Estimates for ideal, clean interfaces

Q: What does ML-r2SCAN+rVV10 give for R3m NiS(022̄1) on a Pm3̄m YbPd(111) substrate?
A: The work of separation is 2.29 J/m².